Machine-learning estimates for possibly hypothetical materials (not calculations):

1. yttrium indium vanadium sulfide Y3InVS7 in No. 173: ML-r²SCAN vibrational Helmholtz free energy at 1000 K -354 meV/atom
2. erbium nickel platinum antimonide Er2Ni4PtSb3 in No. 115: ML-r²SCAN ρ_calc 10.5 g/cm3